Task: estimate the ML-r2SCAN result for Cr5Mo2W5 [R32].
Answer: resistivity ρ at 300 K 15.5 μΩ-cm

Q: What does ML-r2SCAN give for RhGe [P213]?
A: The resistivity ρ at 300 K is 65 μΩ-cm.

Q: What does ML-PBEsol with spin–orbit coupling give for Li2IrSi3 [P63/mmc]?
A: The resistivity ρ at 300 K is 34.4 μΩ-cm.

Q: What does ML-PBEsol give for CaZrPd2 [P4/mmm]?
A: The resistivity ρ at 300 K is 19.3 μΩ-cm.

Task: estimate the ML-r2SCAN result for BeNiRh [P4_322].
Answer: resistivity ρ at 300 K 11.9 μΩ-cm

Q: What does ML-r2SCAN give for Pt4FeAlAs2 [P-6m2]?
A: The resistivity ρ at 300 K is 47 μΩ-cm.

Q: What does ML-r2SCAN give for ordered ScIn0.5Al0.5 [P4/mmm]?
A: The resistivity ρ at 300 K is 20.1 μΩ-cm.

Q: What does ML-r2SCAN give for ordered ScSe0.2Te0.8 [Cmmm]?
A: The resistivity ρ at 300 K is 87 μΩ-cm.

Task: estimate the ML-r2SCAN result for Y2Pd6InAl9 [P6/mmm].
Answer: resistivity ρ at 300 K 16.4 μΩ-cm

Q: What does ML-r2SCAN give for Ca18Al6In15Ag5 [I-4]?
A: The resistivity ρ at 300 K is 75 μΩ-cm.

Task: estimate the ML-r2SCAN result for LuAgGa2 [Cmcm].
Answer: resistivity ρ at 300 K 22.9 μΩ-cm

Task: estimate the ML-r2SCAN result for Sc2Ni3Pb5 [Cmc21].
Answer: resistivity ρ at 300 K 72 μΩ-cm